# A fitted model's guesses

ML-r²SCAN gives amorphous Sb68Al32 oxynitride with 62% N (remark: a learned potential made the glass) a total dielectric constant (electronic + ionic) of 20. ML-r²SCAN gives amorphous La–Zr–Mg–Hf–O–N (14.8 at.% La, 11.6 at.% Zr, 8.8 at.% Mg, 4.8 at.% Hf, 52.9 at.% O and 7.2 at.% N) (remark: a learned potential made the glass) a total dielectric constant (electronic + ionic) of 23. ML-r²SCAN predicts that amorphous In₃₀.₁Al₆.₉Mg₃.₇O₅₉.₃ (remark: a learned potential made the glass) has a total dielectric constant (electronic + ionic) of 15. ML-r²SCAN predicts that amorphous Nb₁₈.₇Si₆.₉Ti₄.₅O₆₉.₈ (remark: a learned potential made the glass) has a total dielectric constant (electronic + ionic) of 17. ML-r²SCAN predicts that amorphous Sn66Al18Ga16 oxide (remark: a learned potential made the glass) has a total dielectric constant (electronic + ionic) of 13. ML-r²SCAN gives amorphous P₂₀.₉B₁₀.₈O₆₈.₄ (remark: a learned potential made the glass) a total dielectric constant (electronic + ionic) of 4.6. ML-r²SCAN predicts that amorphous Si₁₅.₁Ca₁₄.₃Al₁₀.₄O₆₀.₂ (remark: a learned potential made the glass) has a total dielectric constant (electronic + ionic) of 8. ML-r²SCAN predicts that amorphous Si₂₂.₉Nb₆.₉Al₂.₉O₆₇.₃ (remark: a learned potential made the glass) has a total dielectric constant (electronic + ionic) of 5.6.